Machine-learning estimates, not calculations

{"compound": "hafnon, HfSiO4", "system": "C-on-Hf substitution paired with substitutional Zn on the Si site at nearest-neighbour distance", "method": "surrogate HSE06", "binding energy (positive if they attract) (C_Hf(+2) + Zn_Si(+1) → C_Hf–Zn_Si(+3)) [eV]": 1.12}